Machine-learning estimates, not calculations

1. Mg$_3$Sb$_2$(0001) on a Nd$_2$O$_2$Se(01$\bar{1}$1) substrate: ML-r2SCAN+rVV10 work of separation 0.79 J/m²
2. V$_3$Ge(111) on a ZrIr$_3$(111) substrate: ML-r2SCAN+rVV10 work of separation 4.67 J/m²
3. CrB(021) on a Bi$_2$O$_2$Se(101) substrate: ML-r2SCAN+rVV10 (remark: this method failed a lab check: work of separation) work of separation 2.94 J/m²
4. Cu(100) on a LaSn$_3$(100) substrate: ML-r2SCAN+rVV10 work of separation 2.24 J/m²
5. Ho$_2$O$_2$Se(0001) on a BAs(111)B substrate: ML-r2SCAN+rVV10 work of separation 1.4 J/m²
6. AlSb(110) on a ferroelectric orthorhombic ZrO$_2$(110) substrate: ML-r2SCAN+rVV10 work of separation 1.21 J/m²
7. MnAs(10$\bar{1}$0) on a Pb$_2$O$_3$(100) substrate: ML-r2SCAN+rVV10 (remark: this method failed a lab check: work of separation) work of separation 1.44 J/m²
8. FeSn(0001) on a GaGeTe(0001) substrate: ML-r2SCAN+rVV10 (remark: this method failed a lab check: work of separation) work of separation 0.52 J/m²
9. Ta$_2$GaC(0001) on a ZrTe$_5$(021) substrate: ML-r2SCAN+rVV10 work of separation 2.32 J/m²
10. HfH$_2$(112) on a SrO(100) substrate: ML-r2SCAN+rVV10 (remark: this method failed a lab check: work of separation) work of separation 1.04 J/m²
11. Ac(100) on a FePd(001) substrate: ML-r2SCAN+rVV10 work of separation 3.08 J/m²
12. P-3m1 Sb2Te(0001) on Pm-3n Nb3Sn(111): ML-r2SCAN+rVV10 work of separation 2.27 J/m²
13. Pm-3m BaSnO3(100) on P4/nmm AgLaOS(102): ML-r2SCAN+rVV10 work of separation 1.6 J/m²
14. RuAl(110) on Cu2O(111) (cuprite structure): ML-r2SCAN+rVV10 (remark: this method failed a lab check: a work of adhesion's change between two substrates) work of separation 2.47 J/m²
15. Zr$_5$Si$_3$(0001) on a Cd(0001) substrate: ML-r2SCAN+rVV10 work of separation 2.3 J/m²
16. ZrSi(001) on a MoN(11$\bar{2}$0) substrate: ML-r2SCAN+rVV10 work of separation 3.85 J/m²
17. ZrTe$_5$(010) on a PtSn(10$\bar{1}$1) substrate: ML-r2SCAN+rVV10 work of separation 1.02 J/m²
18. MgGeAs$_2$(001) on a ZnIn$_2$Se$_4$(100) substrate: ML-r2SCAN+rVV10 work of separation 1.17 J/m²
19. SrPd$_5$(10$\bar{1}$0) on a Nb$_3$B$_2$(100) substrate: ML-r2SCAN+rVV10 work of separation 4.65 J/m²
20. R-3m KErTe2(10-11) on F-43m GaN(110): ML-r2SCAN+rVV10 work of separation 0.65 J/m²
21. Ru$_5$Si$_3$(010) on a Na$_2$S(111) substrate: ML-r2SCAN+rVV10 (remark: this method failed a lab check: work of separation) work of separation 1.03 J/m²
22. Ba$_2$Nb$_5$O$_9$(001) on a LaS(100) substrate: ML-r2SCAN+rVV10 work of separation 2.13 J/m²
23. PdGe(011) on an Au$_2$O$_3$(010) substrate: ML-r2SCAN+rVV10 (remark: this method failed a lab check: work of separation) work of separation 2.79 J/m²
24. Pt$_2$B(0001) on a cubic HfO$_2$(111) substrate: ML-r2SCAN+rVV10 (remark: this method failed a lab check: work of separation) work of separation 1.19 J/m²